Values estimated by a neural network for known or invented materials (not simulated directly).

Calculations on V_S in BaSe3S4 (P-1) (in the growth environment that most promotes this defect) with ML-r2SCAN+rVV10 with HSE06 band edges (remark: further charges may be stable) yield a formation energy with Fermi level in mid gap of 0.46 eV.
With ML-r2SCAN with HSE06 band edges, we obtain for Fe on N's site in Rb3MoN3 (Cmcm) (in the growth that favours it most) (remark: further charges may be stable) a formation energy with Fermi level in mid gap of 2.42 eV.
With ML-r2SCAN with HSE06 band edges, we obtain for Al_i in Al5AgO8 (F-43m) (in the growth environment that most promotes this defect) (remark: further charges may be stable) a formation energy with Fermi level in mid gap of 6.70 eV.
Calculations on Zn on Bi's site in CuZn3BiS5 (P1) (in the growth that favours it most) with ML-r2SCAN with HSE06 band edges (remark: further charges may be stable) yield a formation energy with Fermi level in mid gap of 0.32 eV.